A machine-learned model estimated all of the following values to approximate the stated functional; they are not calculations or measurements. Some random noise has been added.

System: the nearest-neighbour pair of a vacancy on the Ge sublattice and one Mo atom in place of a host Ge atom in Ge (Fd-3m); functional: estimated HSE06; pair binding energy (energy of the isolated neutral defects minus that of the neutral pair): 2.03 eV.
What does estimated HSE06 give for the association energy (energy released on pairing, with all species neutral) of a single Au interstitial directly beside the Ti interstitial in C (Fd-3m)? 3.00 eV.
As for SiGe containing an extra Fe atom between lattice sites and substitutional Ga on the Ge site as nearest neighbours, the pair binding energy (neutral charge states, negative if unbound) with estimated HSE06 comes out at 1.2 eV.
Q: What is the estimated HSE06 pair binding energy (energy of the isolated neutral defects minus that of the neutral pair) for a substitutional Hf atom and one Zn atom in place of a host Si atom on neighbouring sites in Si (Fd-3m)? A: 1.0 eV.
The predicted relaxed interfacial work of separation for Hf-ended SrHfO3(010) (orthorhombic perovskite structure) coated with TiAl(101), with Al impurities at 1.0e15 cm⁻² at the boundary (remark: this method failed a lab check: a work of adhesion's change between two substrates), using estimated r2SCAN+rVV10, is about 1.19 J/m2.
Estimated relaxed separation work for La(111) on Ti2N(101) (anti-rutile structure) with 10.5 atoms/nm² of S where the two meet (remark: not checked against measurements) (estimated r2SCAN): about 1.2 J/m2.
Modelling an extra Sc atom between lattice sites at the TiAl2/Ge(001) interface (remark: an idealized interface) with estimated r2SCAN, one finds that the interface segregation energy (referenced to the dopant inside the semiconductor, negative if the best interface site attracts it) is -1.8 eV.
As for a vacant Se site with one Cu atom in place of a host W atom as its nearest neighbour in monolayer WSe2, the pair binding energy (energy of the isolated neutral defects minus that of the neutral pair) with estimated HSE06 comes out at about 1.4 eV.
Estimated HSE06 neutral binding energy (referenced to the two isolated neutral defects, positive if pairing is favoured) for a pair of adjacent defects in SiGe (F-43m) comprising the F interstitial and the Au_i defect: 0.8 eV.
Checked the estimated r2SCAN work of adhesion (energy per area to part the interface into relaxed surfaces, leaving the impurity where the energy is lower) for baddeleyite-type HfO2(111) covered first with Cl at a coverage of 2/3 ML and then with Co(0001) (remark: not checked against measurements) and got 0.5 J/m².
Method: estimated HSE06; property: pair binding strength (energy by which the neutral pair lies below its separate neutral constituents); structure: the B interstitial directly beside In on the Si sublattice in SiGe; value: about 1.2 eV.
With the estimated r2SCAN+rVV10 functional, the work of separation (relaxed, with the impurity staying on whichever surface gives the lower energy) for a layer of Ag(001) on a substrate of Ru-ended caesium chloride-type RuSi(111) with B at a dose of 6.0e14 cm^-2 sandwiched between them (remark: this method has passed no lab check, and failed one on pairs that react) works out to about 2.2 J/m².
Going by estimated r2SCAN, the minimum segregation energy (interface minus semiconductor interior, at the most favourable site) for substitutional Zn at the plane of contact between amorphous Hf0.5Zr0.5O1.45N0.36 and Si(001) (remark: an idealized interface; a learned potential made the glass) should be -0.2 eV.
Estimated r2SCAN puts the relaxed work of separation (cost per unit area of detaching the film, with the impurity on the more favourable face) for an interface holding Al at 13.9 atoms per nm² between Sb(0001) and monazite-type LaPO4(010) (remark: not checked against measurements) at 0.7 J/m2.
